Throughout this document, values are a machine-learned model's estimates of what the named functional would produce, not calculations or measurements. Some random noise has been added.

Question: For a complex of W at a site normally held by Si and Al at an interstitial site at nearest-neighbour separation in 3C-SiC, what is the binding energy (separated minus paired, all defects neutral) in estimated HSE06? Answer: 1.86 eV.
Result for orthorhombic Si2N2O containing a vacancy left by a missing Si atom and one Ag atom in place of a host Si atom as nearest neighbours, estimated HSE06 level, neutral complex binding energy: 3.31 eV.
The estimated HSE06 pair stabilization energy (energy saved by combining two neutral defects into a neutral complex) for the Ca-on-Ge substitution with Mg on the Ge sublattice as its nearest neighbour in SiGe is 1.1 eV.
Going by estimated r2SCAN+rVV10, the relaxed work of separation for In(101) on caesium chloride-type RuSi(110) with N at 2.8 atoms per nm² between them (remark: this method has passed no lab check, and failed one on pairs that react) should be about 1.6 J/m2.
[estimated r2SCAN] The work of separation (relaxed separated slabs minus the joined interface, per unit area, with the impurity on its preferred side) for Ru(0001) in contact with tugarinovite-type MoO2(-101) across an interface containing H at 12.3 atoms per nm² (remark: not checked against measurements) is 0.2 J/m².
Turning to substitutional Te on the O site immediately neighbouring interstitial C in fluorite CeO2 (remark: all defects neutral), the estimated HSE06 defect-defect binding energy amounts to about 0.79 eV.
